Approximate values from a learned model.

Formula & Symmetry & Theory & Young's modulus of elasticity [GPa] \\
\hline
Ca3Nb3O12B2 & P-62m & ML-r²SCAN & 165 \\
BiLaSrBaO6 & P-1 & ML-r²SCAN & 134 \\
Ta7AlO19 & C2 & ML-r²SCAN & 200 \\
Sc2RuCu3 & P63/mmc & ML-GGA-PBEsol & 122 \\